Estimates, from a fitted model

For each compound: ML-estimated elastic constant C11 [GPa]; ML-estimated enthalpy of formation from the elements [eV/atom]
Ho$_{1.5}$La$_{0.5}$Ti$_{2}$O$_{7}$, 323 -3.6
KI$_{0.58}$Br$_{0.42}$, 29.5 -1.8
Cs$_{6}$BaTe$_{3}$ICl$_{19}$, 20.1 -1.6
Ti0.0184Hf0.9016Se (P-6m2), 203 -1.3
GeC, 399 0.12
ZrBe$_{2}$O$_{4}$, 348 -3.4
Ru$_{0.24}$Nb$_{3.76}$N$_{4.6}$O$_{0.48}$, 537 -1.2
KCsCl2, 37.9 -2.3